* Sr₀.₅Pb₀.₅TiO₃/LaGa₀.₅Sc₀.₅O₃ heterojunction on CaHf₀.₇₅Ti₀.₂₅O₃(001): an ML model of a dielectric-dependent hybrid with spin–orbit coupling (remark: this method failed a lab check) valence-band edge of Sr₀.₅Pb₀.₅TiO₃ above that of LaGa₀.₅Sc₀.₅O₃ 1.1 eV
* body-centered cubic W (110) on CaIr₂P₂ (0001): ML-r2SCAN+rVV10 with HSE06 band edges (remark: this method failed a lab check) barrier height Φ_Bn 0.4 eV
* ThLi₄As₂Se₆ [R3m], temp. 300 K: ML-r2SCAN+rVV10 lattice thermal conductivity κ_l in the absence of isotopic disorder 0.9 W m-1 K-1
* (110)-oriented TaPbBaKO₆ surface [F-43m]: ML-DFT (r2SCAN) ionization potential 6.4 eV
* Fe4AlSi3 [P4/mmm]: ML-r2SCAN, quasi-harmonic to first order average linear CTE at room temperature (r2SCAN) 8 ppm/°C
* monolayer BiOCl in contact with graphite: ML-r2SCAN+rVV10 with HSE06 band edges (remark: this method failed a lab check) barrier height Φ_Bn 0.0 eV
* Tl₄SiCS₆ [P-1]: ML-r2SCAN+rVV10 (remark: without LO-TO splitting) highest optical phonon frequency at Γ 870 cm⁻¹
* Cu(111) on PbWO4(001) (scheelite structure): ML-r2SCAN+rVV10 with HSE06 band edges barrier height Φ_Bn 1.4 eV